crystal & functional & remark & electron Schottky barrier [eV] \\
\hline
tetragonal CuAl$_{2}$(211)/cubic RbBr(100) & ML-r2SCAN+rVV10 with HSE06 band edges & this method failed a lab check & 2.10 \\
P63/mmc Lu(10-10) on I41/amd BaCu2O2(001) & ML-r2SCAN+rVV10 with HSE06 band edges & this method failed a lab check & 0.29 \\
P63/mmc Cr2AlC(0001) on P4/mmm K2PdCl4(111) & ML-r2SCAN+rVV10 with HSE06 band edges & this method failed a lab check & 0.61 \\
C15 ScNi$_{2}$(111)/zinc-blende ZnO(100) & ML-r2SCAN+rVV10 with HSE06 band edges & this method failed a lab check & 0.02 \\
1T'-MoTe$_{2}$(001)/orthorhombic Ta$_{3}$N$_{5}$(110) & ML-r2SCAN+rVV10 with HSE06 band edges & this method failed a lab check & 1.02 \\
TaN(10$\bar{1}$0) (P$\bar{6}$m2)/trigonal AlPO$_{4}$(0001) & ML-r2SCAN+rVV10 with HSE06 band edges & this method failed a lab check & 3.95 \\
fcc Rh(100)/rhombohedral GeTe(11$\bar{2}$0) & ML-r2SCAN+rVV10 with HSE06 band edges & this method failed a lab check & 0.57 \\
C2/m TaSb2(001) on P63/mmc BaAgSb(10-10) & ML-r2SCAN+rVV10 with HSE06 band edges & this method failed a lab check & 0.55 \\
fcc Co(111)/orthorhombic PtO$_{2}$(010) & ML-r2SCAN+rVV10 with HSE06 band edges & this method failed a lab check & 0.99 \\
L10 MnPt(001)/orthorhombic SrHfO$_{3}$(010) & ML-r2SCAN+rVV10 with HSE06 band edges & this method failed a lab check & 1.82 \\
Fm-3m TiN(100) on R-3m CdCl2(0001), fit 2 & ML-r2SCAN+rVV10 with HSE06 band edges & this method failed a lab check & -0.01 \\
P-6m2 MoP(0001) on F-43m ZnSe(111)A & ML-r2SCAN+rVV10 with HSE06 band edges & this method failed a lab check & 0.79 \\
cubic CoAl(110)/tetragonal Tb$_{2}$O$_{2}$Te(101), coincidence cell 2 & ML-r2SCAN+rVV10 with HSE06 band edges & this method failed a lab check; 4f levels left out & 1.16 \\
tetragonal Mo$_{5}$Si$_{3}$(110)/hexagonal AlN(0001)B, coincidence cell 2 & ML-r2SCAN+rVV10 with HSE06 band edges & this method failed a lab check & 2.20 \\
tetragonal NbP(001)/zinc-blende BeTe(110) & ML-r2SCAN+rVV10 with HSE06 band edges & this method failed a lab check & 1.46 \\
cubic TaC(100)/hexagonal BaAgSb(0001) & ML-r2SCAN+rVV10 with HSE06 band edges & this method failed a lab check & 0.91 \\